Values estimated by a neural network.

compound  theory  density [g/cc]
Te₀.₂₄As₀.₂₃S₀.₂₃Sb₀.₁₆Ge₀.₁₄ glass  an ML model of a learned potential  4.70
silicon aluminum oxynitride glass (Al/(Si+Al) = 0.49, N/(N+O) = 0.29)  an ML model of a learned potential  2.76